ML-r2SCAN meta-GGA predicts that NbTiScO6 in P4_2nm has a hole effective mass of 1.90 m_e.

ML-r²SCAN+rVV10 gives C0.7Si0.3 glass (2.176 g/cm3) (remark: a learned potential made the glass) a formation energy relative to the pure elements of 0.55 eV atom⁻¹.

ML-r2SCAN meta-GGA predicts that crystalline NbOs on amorphous Al2O3 with 2 O/nm² between them (remark: a learned potential made the glass; this method failed a lab check) has a gate electrode EWF of 4.45 eV.

ML-r²SCAN with hybrid band edges predicts that amorphous La0.9Tm0.1O1.5 on 4H-SiC (remark: a learned potential made the glass; this method failed a lab check; 4f levels left out) has a conduction band offset (CBO, the insulator relative to the semiconductor) of 0.04 eV.

ML-HSE06 hybrid DFT predicts that Se71As17Ge12 glass (remark: a learned potential made the glass) has an estimated Eg excluding tail states of 2.32 eV.

ML-r²SCAN+rVV10 predicts that Al2O3-HfO2-ZrO2 glass (molar ratio 58.7:27:14.3) (remark: a learned potential made the glass) has a mass density ρm of 4.79 g/cm³.

an ML model of the study of adsorption in HSE06 (starting from r²SCAN's structures) gives a (1 0 0)-oriented surface of Pb2Mg in I4/mcm an E_ads of CO (HSE06) of -0.24 eV.

ML-r2SCAN meta-GGA gives a La5Si3/4H-SiC(0001) Schottky junction an interfacial energy σ of 1.51 J m⁻².